These calculated values have been blurred a little, so none is exact

crystal  symmetry  case  functional  remark  result
monoclinic ZrO2  P21/c  Ca substituting for Zr adjacent to the Al_Zr substitutional defect  approximate HSE06  the host may rearrange around Al_Zr–Ca_Zr(+1); a lower state of Al_Zr–Ca_Zr(+1) may be missing; the host may rearrange around Al_Zr(+1); the host may rearrange around Ca_Zr(0)  complex binding energy, Al_Zr(+1) + Ca_Zr(0) → Al_Zr–Ca_Zr(+1) 1.29 eV
3C-SiC  -  1NN complex of B on the Si sublattice with the B_Si substitutional defect  approximate HSE06  -  neutral complex dissociation energy 0.68 eV
β-Ga2O3  -  F_O-V_Ga complex  approximate HSE06  v_Ga can rearrange into a lower defect  association energy for F_O(+1) + v_Ga(0) → F_O–v_Ga(+1) 1 eV
polar orthorhombic HfO2  -  nearest-neighbour pair of substitutional N on the O site and Mg substituting for Hf  approximate HSE06  the host may rearrange around Mg_Hf–N_O(0); the host may rearrange around Mg_Hf(0)  binding energy (positive if they attract) (between neutral defects) 2.74 eV
corundum (Al2O3)  -  nearest-neighbor pair of substitutional calcium on the aluminum sublattice and calcium in place of one aluminum atom  approximate HSE06  the host may rearrange around Ca_Al–Ca_Al(+2)  equilibrium binding energy at the valence band's top 0.28 eV
wurtzite AlN  -  one Ge atom in place of a host Al atom in the first coordination shell of a single Ti atom replacing Al  approximate HSE06  -  binding energy of the pair in charge state -2 -0.08 eV
Hf0.5Zr0.5O2 in hafnia's polar orthorhombic form, with Hf and Zr in alternate (001) planes  -  lanthanum on the zirconium site next to a W_Hf substitution  approximate HSE06  -  stabilization energy of the pair in La_Zr(-1) + W_Hf(+2) → La_Zr–W_Hf(+1) 0.53 eV
wurtzite GaN  -  O_N-Zn_Ga complex  approximate HSE06  -  binding energy when E_F lies at the conduction band's bottom 0.88 eV